{"formula": "bilayer RbCSeO3F3", "xc": "ML-r2SCAN+rVV10", "remark": "this method failed a lab check", "work of separation [J/m^2]": 0.165}
{"formula": "bilayer YBr3", "xc": "ML-r2SCAN+rVV10", "remark": "this method failed a lab check", "work of separation [J/m^2]": 0.160}
{"formula": "bilayer Be2Al2Se5", "xc": "ML-r2SCAN+rVV10", "remark": "this method failed a lab check", "work of separation [J/m^2]": 0.292}
{"formula": "bilayer PbBi2S6", "xc": "ML-r2SCAN+rVV10", "remark": "this method failed a lab check", "work of separation [J/m^2]": 0.362}
{"formula": "bilayer Sr2CuO2Br2", "xc": "ML-r2SCAN+rVV10", "remark": "this method failed a lab check", "work of separation [J/m^2]": 0.297}
{"formula": "bilayer ScHTe", "xc": "ML-r2SCAN+rVV10", "remark": "this method failed a lab check", "work of separation [J/m^2]": 0.340}
{"formula": "bilayer AlNH3F3", "xc": "ML-r2SCAN+rVV10", "remark": "this method failed a lab check", "work of separation [J/m^2]": 0.575}
{"formula": "bilayer KC2H3O3", "xc": "ML-r2SCAN+rVV10", "remark": "this method failed a lab check", "work of separation [J/m^2]": 0.223}